Task: estimate the ML-r2SCAN+rVV10 with HSE06 band edges result for gold (100)/monolayer bismuth selenide (remark: this method failed a lab check).
Answer: electron barrier -0.7 eV

Q: What does an ML model of a dielectric-dependent hybrid + SOC give for the junction between BiSc0.25Al0.75O3 and yttrium indium oxide, strained to LSAT (001) (remark: this method failed a lab check)?
A: The electron barrier from the first layer into the second is 1.2 eV.

Task: estimate the ML-r2SCAN+rVV10 with HSE06 band edges result for the strontium molybdate (001)/zinc telluride (100) heterointerface.
Answer: valence offset (film less substrate) -4.1 eV

Task: estimate the ML-r2SCAN meta-GGA result for Ca2VGaO6 [R3].
Answer: bulk modulus 150 GPa